{"compound": "W₃Mo/a-ZrO₂, interfacial oxygen 4.5 nm⁻²", "method": "ML-r²SCAN", "remark": "a learned potential made the glass", "unrelaxed W_sep [J/m^2]": 3.38}
{"compound": "amorphous Al78Fe22 oxynitride with 50% N", "method": "ML-r2SCAN with HSE06's shift", "remark": "a learned potential made the glass; this method failed a lab check", "estimated E_Tauc [eV]": 3.56}
{"compound": "Ti₂MnN₂H(111) slab", "space_group": "P4/nmm", "method": "ML-r²SCAN", "surface energy per unit area [J/m^2]": 1.41}
{"compound": "amorphous Si59Cu32Mg9 oxide", "method": "ML-r2SCAN+rVV10", "remark": "a learned potential made the glass", "formation energy per atom [eV/atom]": -2.56}
{"compound": "Pm3̄n Cr₃Si(100) on a F4̄3m SiC(110) substrate", "method": "ML-r2SCAN+rVV10", "remark": "this method failed a lab check", "work of interfacial separation [J/m^2]": 3.83}
{"compound": "amorphous Fe60Nb22Cr11La7", "method": "ML-r²SCAN", "remark": "a learned potential made the glass", "material density [g/cm^3]": 7.61}
{"compound": "Y₅Si₃/InAlAs₂(001) contact", "method": "ML-r2SCAN with HSE06 band edges", "remark": "this method failed a lab check", "electron barrier height [eV]": 0.22}
{"compound": "C₇H₅F₂O₂Re", "space_group": "P2₁/m", "method": "ML-r2SCAN+rVV10", "hole mass [m_e]": 12.4}
{"compound": "Nb6V", "space_group": "C2/m", "system": "(401) surface", "method": "ML-r²SCAN", "work function [eV]": 4.15}
{"compound": "Tl2SnTe3", "space_group": "Pnma", "system": "Te vacancy", "method": "ML-DD-RSH-CAM", "remark": "further charges may be stable", "(+1/0) donor level above the valence band [eV]": 0.21}
{"compound": "P3̄m1 PtS₂(0001) on a Fd3̄m ZnGa₂O₄(100) substrate", "method": "ML-r2SCAN+rVV10", "remark": "this method failed a lab check", "work of interfacial separation [J/m^2]": 0.49}
{"compound": "ErAuAl", "space_group": "Pnma", "method": "ML-r²SCAN", "remark": "4f levels left out", "estimated band gap [eV]": 0.00}